Surrogate-model predictions for materials that may not exist (not first-principles results)

1. Mg3Mn4Si3O12Se (Pm): ML-r2SCAN+U and HSE06 strongest infrared line 908 cm-1
2. Sr2Mn(CO3)2 (C2/m): ML-r2SCAN+U and HSE06 strongest infrared line 1418 cm-1
3. Cs3InO3 (cesium indium oxide) (No. 198): ML-r²SCAN strongest infrared line 468 cm-1
4. SrZnNiF6 (strontium zinc nickel fluoride) (No. 163): ML-r2SCAN+U and HSE06 strongest infrared line 348 cm-1